Machine-learning estimates, not calculations

m-HfO2, nearest-neighbour configuration of an interstitial O atom and an extra Ni atom between lattice sites | ML-HSE06 (remark: shallow levels aren't counted) | +3/+2 charge-state transition energy above the VBM 1.01 eV
wurtzite GaN, La_Ga-V_Ga complex | ML-estimated HSE06 (remark: shallow levels aren't counted) | E(0/-1) − E_VBM 1.61 eV
4H-SiC, Si on C's site next to interstitial Ni | ML-estimated HSE06 (remark: shallow levels aren't counted) | 0/-1 ionization level above the VBM 3.09 eV